| Crystal | Space group | Case | Theory | Remark | Result |
|---|---|---|---|---|---|
| K8Mg2Be3Zn6P10 | P4/m | - | ML-r2SCAN+rVV10 | - | effective mass of a hole (m*_h) 0.76 m0 |
| Mo2Se5 | P3 | 300 K | ML-r2SCAN+rVV10 | - | isotope-pure lattice thermal conductivity (LTC) 9.5 W/m·K |
| Sn13Ge4 | Fd-3m | (210) surface | ML-RPBE | - | CO adsorption energy using the revised PBE functional of Hammer, Hansen and Nørskov -0.35 eV |
| (100)-oriented MgPdP surface | F-43m | - | ML-PBEsol | - | surface energy γ 1.01 J/m2 |
| titanium diselenide (0001) deposited on copper dialuminide (101) | - | - | ML-r2SCAN+rVV10 | this method failed a lab check | work per unit area to separate the interface into two free surfaces 0.84 J/m2 |
| GaGeO3 | P-31m | - | ML-r²SCAN | - | isotropic average of the lattice thermal conductivity tensor at 300 K without isotopic disorder (phonon Boltzmann equation, r2SCAN meta-GGA) 28.2 W/m·K |
| CaLaAl3O7 | P21 | - | ML-r²SCAN | without LO-TO splitting | highest optical phonon frequency at Γ 907 cm-1 |
| Sr2As6O11 | P1 | - | ML-r²SCAN | - | static relative permittivity 11.0 |